Approximate values from a learned model (not simulated directly):

- HgCd2ZnTe4 in No. 115, (001) slab: an ML model of the study of adsorption in HSE06 (starting from r2SCAN+rVV10's structures) ΔE_S* (HSE06) 0.97 eV
- La5Y3As8 in R-3m, (10-11) surface: ML-r2SCAN+rVV10 E_surf 1.31 J m⁻²
- amorphous Al85Pb15 oxide: ML-r2SCAN with HSE06's shift (remark: a learned potential made the glass; this method failed a lab check) predicted Tauc bandgap Eg 4.35 eV
- Ba2AgAuP2 in No. 187: ML-r2SCAN+rVV10 shear modulus μ 38.1 GPa
- Zn16CdGe3O20 in No. 74: ML-HSE06 (remark: without LO-TO splitting) highest phonon wavenumber at q = 0 (without LO–TO splitting) 647 1/cm
- Hf3MoN6 in No. 62: ML-r2SCAN+rVV10 predicted energy gap 1.15 eV
- film of cubic CoSi(110) on orthorhombic Sc2Te3(001): ML-r2SCAN+rVV10 with HSE06 band edges (remark: this method failed a lab check) n-type SBH 0.22 eV
- Ca5GeP2 in Pbcm, (110) surface: ML-r2SCAN VBM depth below vacuum 2.45 eV
- ScSF in P21/m, interstitial Sc: ML-DD-RSH-CAM (remark: further charges may be stable) trap level Et − Ev (0/+) 3.47 eV
- Mo2Pd5Cu in No. 65: ML-r2SCAN shear modulus μ 86 GPa
- Ag5As2N3O15 in No. 161: ML-r2SCAN (remark: without LO-TO splitting) highest phonon wavenumber at q = 0 (without LO–TO splitting) 1280 1/cm
- Sn2(SO4)3 in No. 2, O-site Pt (PtO): ML-HSE06 (remark: further charges may be stable) trap level Et − Ev (0/+) 1.87 eV
- Y2Ni3Er2 in No. 12: ML-r2SCAN E_f -0.34 eV atom⁻¹
- Cs2KCrCl6 in No. 225: ML-HSE06 predicted energy gap 4.18 eV
- Se6O11Cl2 in No. 63: ML-r2SCAN+rVV10 electron effective mass 1.54 mₑ
- NiFe2SiO6 in No. 67: ML-r2SCAN+U effective mass (holes) 3.3 mₑ
- LaAlTe3 in No. 12: ML-r2SCAN+rVV10 E_f -1.16 eV atom⁻¹
- cubic AlP(111)A/hexagonal PbI2(0001) [4H polytype] junction: ML-r2SCAN+rVV10 (remark: this method failed a lab check) interface separation energy 0.39 J m⁻²
- Gd5Ta10Si4Ge2 in P-4m2: ML-r2SCAN bulk modulus B0 132 GPa
- Ba2Sr4Hg3F18 in No. 174: ML-HSE06 predicted energy gap 4.83 eV
- MgNi2H12Ir2 in No. 15, temperature: 300: ML-r2SCAN lattice contribution to the thermal conductivity at 300 K (directional average, single isotope per element, r2SCAN + BTE) 3.4 W/m-K
- glassy 61.7SiO2-23.5P2O5-14.8ZrO2 (mol%): ML-r2SCAN+rVV10 (remark: a learned potential made the glass) elastic modulus (E) 62 GPa
- Ca3Sc2Al4O12 in No. 4: ML-r2SCAN clamped-ion permittivity ε∞ computed with the r2SCAN functional 3.21
- InSnPO6 in No. 149: ML-r2SCAN+rVV10 bulk modulus B0 213 GPa
- BaZr2Si8N14 in P3m1: ML-r2SCANh low-frequency dielectric constant 13.4
- TcNi in No. 123, (102) slab: ML-r2SCAN E_surf 2.61 J m⁻²
- RuTeSe in No. 198: ML-r2SCAN+rVV10 lattice contribution to the thermal conductivity at 300 K (directional average, single isotope per element, r2SCAN + BTE) 19.1 W/m-K
- PtSe2O5 in No. 15, interstitial Pt (Pt_i): ML-r2SCAN+rVV10 with HSE06 band edges (remark: further charges may be stable) trap level Et − Ev (0/+) 1.24 eV
- LaHf2N3 in No. 164, (0001) slab: ML-r2SCAN E_surf 1.60 J m⁻²
- KLa2TaO6 in No. 12: ML-r2SCAN predicted energy gap 4.47 eV
- RbBa3Ca12Nb16O48 in No. 6: ML-r2SCAN predicted energy gap 0.00 eV
- CdZn4O5 in No. 119, O-site N (NO): ML-r2SCAN with HSE06 band edges (remark: further charges may be stable) trap level Et − Ev (−/0) 1.62 eV